Within ML-r2SCAN meta-GGA, La2ScIn4CuPt2 [Cm] is found to have an unscreened Drude plasma energy of 3.29 eV. Ba2AlInGa3Au3 [#10] was studied in ML-r2SCAN meta-GGA, where its unscreened Drude plasma energy equals 4.49 eV. Within ML-r2SCAN meta-GGA, Zr2NiSi7 [#115] is found to have an unscreened Drude plasma energy of 3.11 eV. Within ML-r2SCAN meta-GGA, MgIrAl2 [#63] is found to have an unscreened Drude plasma energy of 5.36 eV. Within ML-r2SCAN meta-GGA, Nb5Ni2N3 [P-6m2] is found to have an unscreened Drude plasma energy of 2.65 eV. CaNiSb2 [P4/nmm] was studied in ML-r2SCAN meta-GGA, where its unscreened Drude plasma energy equals 4.67 eV. Within ML-r2SCAN meta-GGA, MnAl2 [#194] is found to have an unscreened Drude plasma energy of 2.53 eV. HfMn4Cd [#216] was studied in ML-r2SCAN meta-GGA, where its unscreened Drude plasma energy equals 1.91 eV. Ti3Rh12Si [#123] was studied in ML-r2SCAN meta-GGA, where its unscreened Drude plasma energy equals 4.77 eV. AgFeZn4 [Fm-3m] was studied in ML-r2SCAN meta-GGA, where its unscreened Drude plasma energy equals 4.54 eV. CrV6ZnIn2 [#123] was studied in ML-r2SCAN meta-GGA, where its unscreened Drude plasma energy equals 1.92 eV. NaLaAgSi3 [#69] was studied in ML-r2SCAN meta-GGA, where its unscreened Drude plasma energy equals 1.69 eV. Within ML-r2SCAN meta-GGA, Ir2BiTe3 [Pm] is found to have an unscreened Drude plasma energy of 3.21 eV. Ba2AsCo4 [#71] was studied in ML-r2SCAN meta-GGA, where its unscreened Drude plasma energy equals 2.28 eV. PrYTi2CrPt [#5] was studied in ML-r2SCAN meta-GGA, where its unscreened Drude plasma energy equals 2.00 eV. Within ML-r2SCAN meta-GGA, Mg4NiRh5 [#123] is found to have an unscreened Drude plasma energy of 5.78 eV. TbCd2 [#194] was studied in ML-r2SCAN meta-GGA, where its unscreened Drude plasma energy equals 3.61 eV. Within ML-r2SCAN meta-GGA, Sc2YCu5B2 [#127] is found to have an unscreened Drude plasma energy of 3.79 eV. body-centered cubic Th was studied in ML-r2SCAN meta-GGA, where its unscreened Drude plasma energy equals 7.32 eV. MnNiRhIn [#216] was studied in ML-r2SCAN meta-GGA, where its unscreened Drude plasma energy equals 5.75 eV. CaMg2Sc3Cr4 [#147] was studied in ML-r2SCAN meta-GGA, where its unscreened Drude plasma energy equals 2.03 eV. Sr2RhAu3Ge4 [#115] was studied in ML-r2SCAN meta-GGA, where its unscreened Drude plasma energy equals 4.85 eV. Rh4Au3Al2 [#12] was studied in ML-r2SCAN meta-GGA, where its unscreened Drude plasma energy equals 4.06 eV. Within ML-r2SCAN meta-GGA, MgCu3P2 [#12] is found to have an unscreened Drude plasma energy of 3.04 eV.